Estimates for ideal, clean interfaces

{"compound": "film of Ti5Si3(0001) on tetragonal MoO2(100)", "method": "estimated r2SCAN+rVV10", "work of separation [J/m²]": 2.94}
{"compound": "Pm-3m SrHg(100) on Fd-3m MgAl2O4(100)", "method": "estimated r2SCAN+rVV10", "remark": "this method failed a lab check: work of separation", "work of separation [J/m²]": 2.37}
{"compound": "film of SrPd5(0001) on PdCu3(111)", "method": "estimated r2SCAN+rVV10", "work of separation [J/m²]": 3.45}
{"compound": "film of V3Ge(100) on InSe(0001) [P-6m2]", "method": "estimated r2SCAN+rVV10", "remark": "this method failed a lab check: work of separation", "work of separation [J/m²]": 1.84}